According to ML-r2SCAN+rVV10, S12H12FPO3 in P-1 has a hole effective mass m_p* of 9.2 m_0.
At the ML-DD-RSH-CAM level, Te on Zn's site in ZnTe in P3m1 (remark: further charges may be stable) shows a donor level (+/0) above E_v of 0.64 eV.
According to ML-r2SCAN, Ba₄Lu₃TaAl₆O₂₀ in C222₁, orthorhombic has a static dielectric constant of 14.5.
At the ML-r2SCAN level, HfTa₂C₂ in Immm, orthorhombic shows a predicted band-gap energy of 0.00 eV.
At the ML-r2SCAN level, La3Al9Ge2 in Immm shows a plasma frequency ω_p of 4.08 eV.
According to ML-HSE06, a vacancy on the Be sublattice in BeCN₂ in Pbcm, orthorhombic (remark: further charges may be stable) has an acceptor level (0/−) above E_v of 0.76 eV.
According to ML-r2SCAN, Na₂Pd₂PtF₈ in P4₂/mmc, tetragonal has a modulus of rigidity of 14.6 GPa.
According to ML-r2SCAN+rVV10, Ac3Al2GaAs3N3 in Pna21 (temperature: 300) has an isotopically pure average lattice thermal conductivity at 300 K (r2SCAN, BTE) of 4.1 W m⁻¹ K⁻¹.
At the ML-r2SCAN with HSE06 band edges level, the YTe/ZnSe(001) metal-semiconductor junction (remark: this method failed a lab check) shows a Schottky barrier to the conduction band of 0.61 eV.
According to ML-r2SCAN, Ca₂TiO(VO₄)₂ in Cc, monoclinic has an electron band mass of 2.03 m_0.
According to ML-r2SCAN+rVV10, V₈NiTe₁₆Rh₇ in I4/mmm, tetragonal has a compression modulus of 78 GPa.
According to ML-r2SCAN+rVV10, CrO2 in P63/mmc has a modulus of rigidity of 63 GPa.
According to ML-r2SCAN+rVV10, amorphous Ta82Si11Te7 oxide (remark: a learned potential made the glass) has a tensile modulus of 85 GPa.
According to ML-r2SCAN+rVV10 with HSE06 band edges, GaAsO₄(01-12) (P3₁21) contacted by Nb₃Ge(100) (Pm-3n) (remark: this method failed a lab check) has a Schottky barrier to the conduction band of 0.70 eV.
According to ML-r2SCAN+rVV10, a-Ga–Si–S (6 at.% Ga, 24 at.% Si and 70 at.% S) (remark: a learned potential made the glass) has a ΔE_f of -0.54 eV/atom.
At the ML-r2SCAN level, Ag₅ScF₈ in I-4, tetragonal shows an electron band mass of 0.56 m_0.
According to ML-r2SCAN, LaMn4In15 in P4/mmm has a predicted band-gap energy of 0.00 eV.
According to ML-r2SCAN+rVV10, AgScO₂(0001) (R-3m) deposited on GaN(11-20) (P6₃mc) (remark: this method failed a lab check) has a work of separation W_sep of 1.36 J m⁻².
At the ML-B3LYP level, Ra₂GeS₄ in I-42m, tetragonal (remark: without LO-TO splitting) shows a highest-frequency Γ mode without LO–TO splitting of 394 cm-1.
At the ML-HSE06 with spin-orbit coupling where it matters, averaged at 300 K, over all directions level, Au3AsS3 in R3c shows an average hole effective mass (HSE06) of 0.75 m_0.
At the ML-r2SCAN, quasi-harmonic to first order level, CaGe₂Br₆ in Pa-3, cubic shows an average linear CTE at 300 K (r2SCAN) of 28.0 ppm/K.
At the ML-r2SCAN+rVV10 level, Cmc21 BaZnF4(010) on Pm-3m BaMoO3(100) (remark: this method failed a lab check) shows a work of separation W_sep of 1.13 J m⁻².
According to ML-r2SCAN+rVV10 with HSE06 band edges, Ba₄As₂O(110) (I4/mmm) on Ba₂ZnAs₂(010) (Ibam) has a VBO (Ba₄As₂O − Ba₂ZnAs₂) of -0.04 eV.
At the ML-r2SCAN with HSE06 band edges level, a vacancy on the As sublattice in Ga₃BAs₄ in I-42m, tetragonal (under the most favorable growth conditions for the defect) (remark: further charges may be stable) shows a formation energy for E_F in the middle of the band gap of 2.87 eV.